Estimated by a model fitted to DFT

HfPdSn(110) (F-43m) with a RbNdSe2(10-14) (R-3m) overlayer by surrogate r2SCAN+rVV10 -> work of separation 1.13 J/m²
SrZn2P2(0001) (P-3m1) with a gold(I) bromide (001) (P42/ncm) overlayer by surrogate r2SCAN+rVV10 -> work of separation 0.29 J/m²
tin dioxide (100) (P42/mnm) with a rhodium trifluoride (01-12) (R-3c) overlayer by surrogate r2SCAN+rVV10 -> work of separation 1.54 J/m²
YPt2(111) (Fd-3m) with a LaPt2(111) (Fd-3m) overlayer by surrogate r2SCAN+rVV10 -> work of separation 3.81 J/m²
silver indium selenide (101) (I-42d) with a Pt2Ge3(100) (Pnma) overlayer by surrogate r2SCAN+rVV10 (remark: this method failed a lab check: work of separation) -> work of separation 1.41 J/m²
F-43m AlAs(110) on I-42d ZnSnP2(101) by surrogate r2SCAN+rVV10 -> work of separation 1.06 J/m²
lithium antimonide (100) (Fm-3m) with a LaNi2(100) (Fd-3m) overlayer by surrogate r2SCAN+rVV10 (remark: this method failed a lab check: work of separation) -> work of separation 1.6 J/m²
Fm-3m PtSn2(111) on Fd-3m HfW2(100) by surrogate r2SCAN+rVV10 -> work of separation 3.17 J/m²
ruthenium aluminide (110)–Al-terminated vanadium aluminum carbide (0001) interface by surrogate r2SCAN+rVV10 (remark: this method has passed no lab check, and failed one on pairs that react) -> work of separation 4.03 J/m²
tin(100) (I41/amd) with a molybdenum dioxide (100) (P21/c) overlayer by surrogate r2SCAN+rVV10 -> work of separation 0.8 J/m²
Pm-3m VIr3(110) on Fm-3m BaO(100) by surrogate r2SCAN+rVV10 (remark: this method failed a lab check: work of separation) -> work of separation 1.47 J/m²
xenon(100) (Fm-3m) with a barium stannate (110) (Pm-3m) overlayer by surrogate r2SCAN+rVV10 -> work of separation 0.17 J/m²
zinc(0001)–graphite-type carbon(0001) interface by surrogate r2SCAN+rVV10 (remark: this method failed its lab check) -> work of separation 0.31 J/m²
RbHoS2(10-14) (R-3m) with a tantalum(111) (Im-3m) overlayer by surrogate r2SCAN+rVV10 (remark: this method failed a lab check: work of separation) -> work of separation 1.71 J/m²
tungsten(111) (Pm-3n) with a silver subfluoride (01-11) (P-3m1) overlayer by surrogate r2SCAN+rVV10 -> work of separation 3.34 J/m²
silver(111)–yttrium orthoaluminate (100) interface by surrogate r2SCAN+rVV10 (remark: this method failed a lab check: a work of adhesion's change between two substrates) -> work of separation 0.9 J/m²
La4Ti3O12(0001) (R-3) with a tantalum hemicarbide (0001) (P-3m1) overlayer by surrogate r2SCAN+rVV10 (remark: this method failed a lab check: work of separation) -> work of separation 1.78 J/m²
SrBiO3(011) (P21/c) with a MgMoN2(0001) (P63/mmc) overlayer by surrogate r2SCAN+rVV10 -> work of separation 3.4 J/m²
F-43m AlSb(110) on Pnma ScAlO3(100) by surrogate r2SCAN+rVV10 -> work of separation 0.91 J/m²
zinc(0001) (P63/mmc) with a Pt3Ge2(100) (Pnma) overlayer by surrogate r2SCAN+rVV10 -> work of separation 2.68 J/m²
Nb3B4(001) (Immm) with a SrTl(100) (Pm-3m) overlayer by surrogate r2SCAN+rVV10 -> work of separation 2.45 J/m²
Na3OCl(100) (Pm-3m) with a lithium antimonide (100) (Fm-3m) overlayer by surrogate r2SCAN+rVV10 -> work of separation 1.3 J/m²
AuZn(110) (Pm-3m) with a TaNi2(110) (I4/mmm) overlayer by surrogate r2SCAN+rVV10 -> work of separation 3.38 J/m²
TbHg(111) (Pm-3m) with a PrCd(111) (Pm-3m) overlayer by surrogate r2SCAN+rVV10 -> work of separation 2.89 J/m²
Fm-3m Au(100) on Imma Zn2SnO4(001) [spinel (100)] by surrogate r2SCAN+rVV10 (remark: this method failed a lab check: work of separation) -> work of separation 1.32 J/m²
antimony(0001) (R-3m) with a tantalum monoboride (111) (Cmcm) overlayer by surrogate r2SCAN+rVV10 -> work of separation 1.62 J/m²
bismuth telluride (0001) (R-3m) with an yttrium oxyfluoride (0001) (R-3m) overlayer by surrogate r2SCAN+rVV10 -> work of separation 0.24 J/m²
P63/mmc Ru(10-10) on I41md TaP(101) by surrogate r2SCAN+rVV10 -> work of separation 4.58 J/m²
Fm-3m GeTe(100) on Fdd2 Ba3P4(110) by surrogate r2SCAN+rVV10 -> work of separation 0.64 J/m²
Ta5B6(111) (Cmmm) with a magnesium(0001) (P63/mmc) overlayer by surrogate r2SCAN+rVV10 -> work of separation 2.54 J/m²
Fm-3m CoSi2(110) on Im-3m W(100) by surrogate r2SCAN+rVV10 -> work of separation 4.89 J/m²
silver(111)–zinc tungstate (010) interface by surrogate r2SCAN+rVV10 (remark: this method failed a lab check: a work of adhesion's change between two substrates) -> work of separation 0.62 J/m²